Predictions of a model fitted to DFT for known or invented materials (not first-principles results).

| formula | symmetry | functional | valence-band hole effective mass [m_0] |
|---|---|---|---|
| cubic ThNiN | F-43m | ML-DFT-r2SCAN | 0.61 |